compound; space group; system; functional; median mean free path Λ of thermal energy carriers [nm]
LiPO₃NH₃; R3; for T = 300 K; ML-DFT (r2SCAN); 25.5
Sr3Sc2O5F2; I4/mmm; at 300 K; ML-DFT (r2SCAN); 1.61
IrSeF; R3m; for T = 300 K; ML-r2SCAN+rVV10; 69
Ba₂As₂O₇ (barium pyroarsenate); P1̄; for T = 300 K; ML-DFT (r2SCAN); 10.6
Ga4SbAs3; P-43m; at 300 K; ML-r2SCAN+rVV10; 230
magnesium zinc telluride MgZnTe₂; R3m; for T = 300 K; ML-r2SCAN+rVV10; 128
Sr6TiO8; Fm-3m; at 300 K; ML-DFT (r2SCAN); 42
β-cobalt(II) sulfate; -; for T = 300 K; ML-r2SCAN+U; 12.1
KSm(SO₄)₂; P1̄; for T = 300 K; ML-DFT (r2SCAN); 9.6
RbNdSe2; R-3m; at 300 K; ML-r2SCAN+rVV10; 17.5
SrCu₂Si₂O₇; Pnma; for T = 300 K; ML-DFT (r2SCAN); 24.4
CaMoF5; P21/c; at 300 K; ML-r2SCAN+U; 4.3
lanthanum aluminum oxide La₃AlO₆; Cmc2₁; for T = 300 K; ML-DFT (r2SCAN); 40
Sr₆CaHf(BO₃)₆; R3̄; for T = 300 K; ML-DFT (r2SCAN); 14.4
Mg₈TeP₇Se₂₄; Pbam; for T = 300 K; ML-DFT (r2SCAN); 27.0
calcium ruthenium oxide Ca₂RuO₅; P2₁2₁2₁; for T = 300 K; ML-DFT (r2SCAN); 20.1
ThHSeI; R3m; for T = 300 K; ML-r2SCAN+rVV10; 56
potassium manganese selenide K₂MnSe₂; Ibam; for T = 300 K; ML-r2SCAN+rVV10; 15.7
lanthanum gadolinium scandium oxide LaGdSc₂O₆; Pna2₁; for T = 300 K; ML-DFT (r2SCAN); 57
Li₃SiAsCO₈; Pmm2; for T = 300 K; ML-DFT (r2SCAN); 29.6
zinc nickel oxide ZnNi₃O₄; Cmmm; for T = 300 K; ML-DFT (r2SCAN); 116
SmAlGaAg₃Hg₃Se₉; Cc; for T = 300 K; ML-DFT (r2SCAN); 5.8
Sr₃HgCl₃F₅; Pbcm; for T = 300 K; ML-DFT (r2SCAN); 12.0
VSiF₆; R3̄; for T = 300 K; ML-r2SCAN+U; 30.9